A fitted model's guesses for materials that may not exist.

[ML-r²SCAN] MgSi3C2N2 (space group Pmn21): G = 146 GPa